Estimated by a model fitted to DFT

Task: estimate the ML-predicted HSE06 hybrid DFT result for a Re-on-Hf substitution neighboring a Cu interstitial in monoclinic HfO₂ (space group P2₁/c, #14).
Answer: binding energy (positive if they attract) (Re_Hf(+1) + Cu_i(+1) → Re_Hf–Cu_i(+2)) 0.21 eV

Task: estimate the surrogate HSE06 hybrid DFT result for a F-on-C substitution neighboring a F-on-C substitution in 4H-SiC.
Answer: binding energy (positive if they attract) (F_C(0) + F_C(0) → F_C–F_C(0)) 2.36 eV